Surrogate-model predictions

At the ML-r2SCAN+rVV10 level, orthorhombic LaCrO₃ (110) on trigonal Ge₂As₂Te₅ (0001) shows a work of separation (WoS) of 0.39 J/m^2.
According to ML-r2SCAN+rVV10, cubic LaH₂ (111) on hexagonal Mo₂GaC (0001) has a work of separation (WoS) of 2.61 J/m^2.
At the ML-r2SCAN+rVV10 level, orthorhombic YF₃ (010) on cubic ZnSe₂ (100) shows a work of separation (WoS) of 0.25 J/m^2.
At the ML-r2SCAN+rVV10 level, Fddd RuAl2(001) on P63/mmc Sc2O2S(0001) shows a work of separation (WoS) of 0.92 J/m^2.
According to ML-r2SCAN+rVV10, L12 NbIr₃ (100) on orthorhombic RuGa₂ (111) (remark: this method failed a lab check: work of separation) has a work of separation (WoS) of 3.99 J/m^2.
At the ML-r2SCAN+rVV10 level, B2 TiRe (100) on monoclinic TaON (111) (remark: this method failed a lab check: work of separation) shows a work of separation (WoS) of 2.84 J/m^2.
According to ML-r2SCAN+rVV10, hexagonal LiPd (0001) on hexagonal Sc₂O₂S (0001) (remark: this method failed a lab check: work of separation) has a work of separation (WoS) of 1.27 J/m^2.
At the ML-r2SCAN+rVV10 level, monoclinic Pt₅Se₄ (001) on β-ZrMo₂O₈ (001) (remark: this method failed a lab check: work of separation) shows a work of separation (WoS) of 0.42 J/m^2.
According to ML-r2SCAN+rVV10, monoclinic HfTe₃ (001) on cubic ZrIr₃ (100) has a work of separation (WoS) of 2.37 J/m^2.
At the ML-r2SCAN+rVV10 level, Cmc21 MoP2(010) on I4/mmm MoSi2(001) shows a work of separation (WoS) of 2.01 J/m^2.
At the ML-r2SCAN+rVV10 level, orthorhombic Ni₂Ge (100) on hexagonal TaSi₂ (101̄1) shows a work of separation (WoS) of 3.05 J/m^2.
According to ML-r2SCAN+rVV10, orthorhombic Ni₂Ge (001) on rhombohedral MgAl₂Se₄ (0001) (remark: this method failed a lab check: work of separation) has a work of separation (WoS) of 0.78 J/m^2.
At the ML-r2SCAN+rVV10 level, P42/ncm AuBr(001) on P42/mnm SnO2(101) shows a work of separation (WoS) of 0.31 J/m^2.
According to ML-r2SCAN+rVV10, fcc Au (100) on trigonal MgAl₂C₂ (101̄1) (remark: this method failed a lab check: work of separation) has a work of separation (WoS) of 1.87 J/m^2.
At the ML-r2SCAN+rVV10 level, bcc V (100) on spinel Co₃O₄ (100) (remark: this method failed a lab check: work of separation) shows a work of separation (WoS) of 5.31 J/m^2.
According to ML-r2SCAN+rVV10, P63/mmc Ru(10-10) on R-3c LaCuO3(01-12) has a work of separation (WoS) of 4.13 J/m^2.
According to ML-r2SCAN+rVV10, cubic BaZrO₃ (110) on rhombohedral Ba₃W₂O₉ (011̄2) has a work of separation (WoS) of 1.32 J/m^2.
At the ML-r2SCAN+rVV10 level, cubic NbO (110) on cubic Ba₃SnO (100) shows a work of separation (WoS) of 1.33 J/m^2.
At the ML-r2SCAN+rVV10 level, tetragonal TlSe (100) on rhombohedral RbSmO₂ (101̄4) shows a work of separation (WoS) of 0.74 J/m^2.
According to ML-r2SCAN+rVV10, hexagonal LaGa₂ (101̄2) on monoclinic ZrTe₃ (001) has a work of separation (WoS) of 1.32 J/m^2.
According to ML-r2SCAN+rVV10, cubic LaCd (111) on trigonal BaMg₂P₂ (0001) (remark: this method failed a lab check: work of separation) has a work of separation (WoS) of 1.24 J/m^2.
At the ML-r2SCAN+rVV10 level, monoclinic Ni₃Sn₄ (001) on cubic GeTe (110) (remark: this method failed a lab check: work of separation) shows a work of separation (WoS) of 1.18 J/m^2.
At the ML-r2SCAN+rVV10 level, orthorhombic PdSi (111) on monoclinic Ir₄Si₅ (100) shows a work of separation (WoS) of 2.68 J/m^2.
At the ML-r2SCAN+rVV10 level, orthorhombic BaPdS₂ (110) on 1:2 ordered perovskite Ba₃MgNb₂O₉ (101̄2) shows a work of separation (WoS) of 0.88 J/m^2.